formula & space group & functional & imaginary dielectric function ε$_{2}$ (interband only) at 3 eV \\
\hline
Pd2Au8In & C2/m & ML-DFT-r2SCAN & 8.6 \\
Au$_{3}$Ru$_{5}$Ga$_{2}$Zn$_{10}$ & I4/mmm, tetragonal & ML-DFT-r2SCAN & 12.6 \\